Estimated by a model fitted to DFT

Task: estimate the ML-estimated HSE06 result for the P–Fe complex (P_{Ga}–Fe_{Ga}) in wurtzite GaN in P6₃mc.
Answer: pair binding energy for (Fe_{Ga}–P_{Ga})²⁺ from Fe_{Ga}⁰ + P_{Ga}²⁺ (energy cost of separating the pair) 0.06 eV

Q: What does surrogate HSE06 give for P on O's site next to a vacancy of Al in theta-Al2O3 in C2/m?
A: The pair binding energy for (P_{O}–V_{Al})²⁺ from P_{O}³⁺ + V_{Al}⁻ (energy cost of separating the pair) is 7.23 eV.

Q: What does ML-HSE06 give for the Cu–Br complex (Cu_{La}–Br_{O}) in hexagonal La₂O₃ in P3̄m1?
A: The pair binding energy for n-type limit, EF = Ec (energy cost of separating the pair) is 1.17 eV.

Task: estimate the estimated HSE06 result for the O–Li complex (Oᵢ–Li_{Hf}) in ferroelectric orthorhombic HfO₂.
Answer: pair binding energy for (Li_{Hf}–Oᵢ)⁺ from Li_{Hf}⁰ + Oᵢ⁺ (energy cost of separating the pair) 2.19 eV

Q: What does ML-HSE06 give for the Zn–Be complex (Zn_{Si}–Be_{C}) in 3C-SiC?
A: The pair binding energy for n-type limit, EF = Ec (energy cost of separating the pair) is -1.06 eV.